However they are worded, all statements below give machine-learned estimates of the named method's results, not calculations or measurements. Some random noise has been added.

If ML-estimated HSE06 is used for C on the O sublattice paired with the Sb_O substitutional defect at nearest-neighbour distance in SnO, the resulting binding energy (cost of moving the two defects far apart, all species neutral) is about 0.6 eV.
The entry for one B atom in place of a host In atom adjacent to the Ta_i defect in zinc-blende InP records the ML-estimated HSE06 binding energy (neutral pair relative to its separate neutral parts, positive if bound) as 1.3 eV.
The pair stabilization energy (energy saved by combining two neutral defects into a neutral complex) obtained with ML-estimated HSE06 for the P_Ge substitutional defect paired with an extra Mn atom between lattice sites at nearest-neighbour distance in germanium is 0.95 eV.
For a pair of adjacent defects in SiGe, ordered as zinc blende (the real alloy is random) comprising an interstitial Zr atom and the Zr_Ge substitutional defect, ML-estimated HSE06 gives the binding energy (separated minus paired, all defects neutral) as 1.6 eV.
Question: For the defect in silicon made by adding a single vanadium interstitial to a vacant site bordered by two Se in substitutional positions, what is the interstitial detachment energy (cost of moving the added interstitial far from the cluster, all species neutral) in ML-estimated HSE06? Answer: 1.43 eV.
Note that the ML-estimated r2SCAN interface segregation energy (lowest-energy interface site minus semiconductor bulk site) for an interface between Nb3In (relaxed from COD 1538629) and Si(111) containing an interstitial Mo atom (remark: an idealized interface) is -2.88 eV.
For one Hf atom in an interstitial position in the interfacial region of Zr2Rh (relaxed from COD 1524522)/Ge(111) (remark: an idealized interface), we find the ML-estimated r2SCAN interface segregation energy (lowest-energy interface site minus semiconductor bulk site) to be about -3.6 eV.
